Machine-learning estimates, not calculations

According to estimated HSE06, substitutional Be on the Si sublattice beside B in place of one Si atom in α-quartz SiO2 (remark: shallow levels aren't counted) has a CBM-referenced depth of ε(0/-1) of 5.55 eV. According to ML-estimated HSE06, a complex of Zr on the Sc sublattice and C at a site normally held by Sc at nearest-neighbour separation in cubic Sc2O3 (space group Ia-3) (remark: shallow levels aren't counted) has a +2/0 thermodynamic level below the CBM of 1.72 eV.